Machine-learning estimates (not simulated directly)

| compound | symmetry | case | method | surface energy [J/m2] |
|---|---|---|---|---|
| Fe2Co2Al7 | I4/mmm | (110) surface | ML-r2SCAN | 1.88 |